Rough figures, taken from calculations and perturbed at random

formula; system; method; (-1/0) charge transition level above the VBM [eV]
4H-silicon carbide; nearest-neighbor N_i–Cl_C pair; approximate HSE06; 3.2